{"compound": "monoclinic CsTcTeSe2", "space_group": "C2/m, No. 12", "method": "ML-r2SCAN+rVV10", "estimated bandgap [eV]": 0.4}
{"compound": "monoclinic Ca2MgMoO6", "space_group": "P2_1/c, No. 14", "method": "ML-DFT-r2SCAN", "ΔEf [eV atom⁻¹]": -2.9}
{"compound": "amorphous Ta53Ni47 oxide", "method": "ML-r2SCAN with HSE06's shift", "remark": "a learned potential made the glass; this method failed a lab check", "estimated Eg (Tauc) [eV]": 4.5}
{"compound": "La2MnPt4Ga3", "space_group": "P-4m2", "method": "ML-DFT-r2SCAN", "plasma frequency [eV]": 2.8}
{"compound": "W", "space_group": "Im-3m", "system": "dilute Cu solute", "method": "ML-DFT-r2SCAN", "solution enthalpy referenced to the pure solute element [eV]": 1.6}
{"compound": "triclinic Sm2(SeO3)3", "space_group": "P-1, No. 2", "method": "ML-DFT-r2SCAN", "remark": "without LO-TO splitting", "highest-frequency Γ mode without LO–TO splitting [1/cm]": 891}
{"compound": "Pm-3m ScRh3(100) on P-62m CaAgAs(10-10)", "method": "ML-r2SCAN+rVV10", "remark": "this method failed a lab check", "work of separation [J m⁻²]": 3.1}
{"compound": "tetragonal Cu2WS4", "space_group": "I-42m, No. 121", "system": "substitutional Nb impurity at the Cu site (NbCu)", "method": "ML-DFT-HSE06", "remark": "further charges may be stable", "trap level Et − Ev (+/0) [eV]": 0.9}